Estimates, from a fitted model

Columns: ML-estimated dielectric constant; ML-estimated Debye temperature [K]
LaErSe3: 19.7 229
Ca4GdBi3O10 (#8): 19.9 314
Ba2DyNb0.3Ta0.7Ce0.018O6.04: 36.9 415
Bi4Au2S9: 46.3 168
Co2CuF6: 5.7 391
LaTbO3: 27.8 399
La2MnO4: 24.4 384
Sr3P0.2V1.8O8: 11.3 401
Te3W2Se4Br8O2: 11.8 133
BaTa2Tm2O9: 25.9 387
NdGdO3: 24.8 393
O6ScTb3: 13.4 432
CuH3VO5: 7.5 399
NaNd2TaO6: 22.0 385
La2Zr2SiO9: 18.2 460
NaGaGeO4: 6.8 366
Ba2YbNbCr0.0007Ce0.0173O6.04: 34.5 401
V2CoS6 (#5): 18.9 325
Ce0.78Eu0.22O1.925: 23.2 424
Lu2GeO5: 10.6 368
Na0.04Sr0.9Li0.01La0.05TiO3: 269 528
Ba1.94Sr0.06GdNbCe0.018O6.036: 43.7 397
Rb2Cd2Se3O12: 7.3 255
Ba3ErTa3O12: 27.5 362
Sr2ZnSeO6: 15.0 420
Eu0.6Mn0.4Cl2 (#225): 7.6 215
AgBi2I6Br: 14.4 108
Mg0.2Be0.8Cl2 (#72): 4.37 237
Ca4GdEr3O10: 18.3 435
LaGaTe2O: 18.5 200
BiCl0.09F2.91: 45.9 245
NbFeTeO6: 28.1 371